Ni2SnO5 (P-3m1) by ML-r²SCAN => magnon bandwidth 252 meV
ScAl3N4(010) [wurtzite (11-20)]/GaP(100) interface by ML-r2SCAN+rVV10 with HSE06 band edges => conduction offset (film less substrate) 1.19 eV
Nb2Cr4C3 (Pmma), neutral Cr vacancy, Cr-rich by ML-r²SCAN => unrelaxed formation energy 1.95 eV
Hf6PtBi (Pm-3) by ML-r²SCAN (remark: probably metallic, and in good metals electrons carry most of the heat) => minimum lattice thermal conductivity 0.570 W/(m K)
Al8PPt2Rh2 (Pm-3m) by ML-r²SCAN => density 6.54 g/cm³
ErTeAg (F-43m), at 300 K by ML-r²SCAN => lattice thermal conductivity in 100 nm grains 1.09 W/(m K)
Mg2Pt3Ir3 (Pmmm) by ML-r²SCAN => reflectance (650 nm) 73.0 %
Ti4MoRu3 (Pmmm) by ML-r²SCAN => interband ε2 (1.25 eV) 17.7
cobalt sulfate (CoSO4) (Pnma), T = 300 K by ML-r2SCAN+U => isochoric heat capacity 2.41 MJ/(m³ K)
Ca4Se3S (P2/c) by ML-r2SCAN and r2SCAN+rVV10 => highest polar longitudinal frequency 300 cm-1
LiCu3S3 (R-3) by ML-r²SCAN => log moment slope with log volume 1.87
AlNb3O6 (P-3m1), T = 300 K by ML-r²SCAN => median speed (heat carriers) 4.24 km/s
C5Bi (Cmmm) by ML-r²SCAN => states at the Fermi level 0.168 per eV per atom
Tl(NH3)(NH2)F2 (P2_1/c) by ML-r2SCAN with spin–orbit coupling => valence spin splitting 0.00 meV
Cs2RbV3F12 (P-1) by ML-r2SCAN+U shifted to the HSE06 gap => birefringence at 589 nm 0.057
Li2AlCrO4 (C2/c) by ML-r2SCAN+U => net magnetic moment 0.000 μB/atom